ML estimates for materials that may not exist (not calculations)

Within ML-r²SCAN, the (110) facet of tetragonal GaSc2C in I41md, #109 is found to have a WF of 3.54 eV.
Within ML-r²SCAN, the (001) facet of orthorhombic Ta5Ti5P6 in Amm2, #38 is found to have a WF of 3.69 eV.
The (010) facet of orthorhombic Al2NiSr in Cmcm, #63 was studied in ML-r²SCAN, where its WF equals 2.05 eV.
Within ML-r2SCAN+rVV10, the (015) facet of orthorhombic Ir2SnO7 in Immm, #71 is found to have a WF of 6.44 eV.
Within ML-r²SCAN, the (0001) surface of Zr3NbB12 in P-62c is found to have a WF of 5.55 eV.
Within ML-r²SCAN, the (101) surface of La3WFe5 in Imma is found to have a WF of 2.52 eV.
Within ML-r²SCAN, the (10-11) surface of TiO in P-62m is found to have a WF of 3.44 eV.
Within ML-r2SCAN+rVV10, the (310) facet of orthorhombic Ce2Sb3Te in Pnnm, #58 is found to have a WF of 4.05 eV.
The (201) facet of tetragonal AlAu6Ba in P4/mmm, #123 was studied in ML-r²SCAN, where its WF equals 3.90 eV.
The (110) facet of tetragonal Pt2NiSc in P4/mmm, #123 was studied in ML-r²SCAN, where its WF equals 4.28 eV.
The (111) surface of ZrCuIn2 in P4/mmm was studied in ML-r²SCAN, where its WF equals 4.17 eV.
The (11-20) facet of hexagonal InNb3Te2 in P6122, #178 was studied in ML-r²SCAN, where its WF equals 4.07 eV.
The (211) facet of cubic Cr3NS in Pm-3m, #221 was studied in ML-r²SCAN, where its WF equals 3.94 eV.
The (104) facet of tetragonal NiSmGe2 in P4/mmm, #123 was studied in ML-r²SCAN, where its WF equals 3.88 eV.
The (001) surface of Sc5Tl6 in P4/mmm was studied in ML-r²SCAN, where its WF equals 3.67 eV.
Within ML-r²SCAN, the (101) facet of orthorhombic Sn5Pt3Ca2 in Cmc21, #36 is found to have a WF of 3.95 eV.